{"compound": "Pd2AlO6", "space_group": "#136", "system": "O interstitial migration, path: the easiest", "method": "ML-r2SCAN on a learned potential's paths", "migration barrier Em [eV]": 0.9}
{"compound": "YZn2MoO6", "space_group": "#86", "system": "vacancy-mediated O self-diffusion, ion charge: -2, path: the easiest", "method": "ML-r2SCAN+U on a learned potential's paths", "migration barrier Em [eV]": 0.6}
{"compound": "W2Ru5AlB2", "space_group": "#127", "system": "B interstitial migration, path: the easiest", "method": "ML-r2SCAN on a learned potential's paths", "migration barrier Em [eV]": 1.3}
{"compound": "ordered Ba0.2Sr0.8O", "space_group": "#160", "system": "vacancy-mediated Ba self-diffusion, ion charge: 2, path: the easiest", "method": "ML-r2SCAN on a learned potential's paths", "migration barrier Em [eV]": 1.5}
{"compound": "YSc3In8Cu2Rh2", "space_group": "#38", "system": "vacancy-mediated Rh self-diffusion, path: the easiest", "method": "ML-r2SCAN on a learned potential's paths", "migration barrier Em [eV]": 2.1}
{"compound": "Na6SiB6Te9Se3S2", "space_group": "C2/c", "system": "Na migration by the vacancy mechanism, charge: 1, path: the easiest", "method": "ML-r2SCAN on a learned potential's paths", "migration barrier Em [eV]": 0.4}
{"compound": "Mn3CuO", "space_group": "#221", "system": "vacancy-mediated Mn self-diffusion, path: the easiest", "method": "ML-r2SCAN on a learned potential's paths", "migration barrier Em [eV]": 0.7}
{"compound": "MgLa2O4", "space_group": "#62", "system": "vacancy-mediated O self-diffusion, ion charge: -2, path: the easiest", "method": "ML-HSE06 on a learned potential's paths", "migration barrier Em [eV]": 0.5}
{"compound": "CuInS2 (copper indium disulfide)", "space_group": "#122", "system": "Cu interstitial migration, ion charge: 1, path: the easiest", "method": "ML-HSE06 on a learned potential's paths", "migration barrier Em [eV]": 0.1}
{"compound": "Ba3SiSe5", "space_group": "#62", "system": "vacancy-mediated Ba self-diffusion, ion charge: 2, path: the easiest", "method": "ML-HSE06 on a learned potential's paths", "migration barrier Em [eV]": 0.9}
{"compound": "In6B", "space_group": "P-3m1", "system": "B migration by the vacancy mechanism, path: the easiest", "method": "ML-r2SCAN on a learned potential's paths", "migration barrier Em [eV]": 1.5}
{"compound": "NiTcAsO7", "space_group": "#147", "system": "As interstitial migration, ion charge: 3, path: the easiest", "method": "ML-r2SCAN+U on a learned potential's paths", "migration barrier Em [eV]": 1.3}
{"compound": "TiSn2", "space_group": "#70", "system": "vacancy-mediated Sn self-diffusion, path: the easiest", "method": "ML-r2SCAN on a learned potential's paths", "migration barrier Em [eV]": 0.3}
{"compound": "ordered SrZr0.25Ti0.75O3", "space_group": "#107", "system": "vacancy-mediated O self-diffusion, ion charge: -2, path: the easiest", "method": "ML-r2SCAN on a learned potential's paths", "migration barrier Em [eV]": 0.6}
{"compound": "CaDyLiTe3", "space_group": "Cmcm", "system": "Li migration by the interstitial mechanism, charge: 1, path: the easiest", "method": "ML-r2SCAN+rVV10 on a learned potential's paths", "migration barrier Em [eV]": 0.5}
{"compound": "CaV2Se6", "space_group": "#12", "system": "vacancy-mediated Ca self-diffusion, ion charge: 2, path: the easiest", "method": "ML-r2SCAN on a learned potential's paths", "migration barrier Em [eV]": 0.8}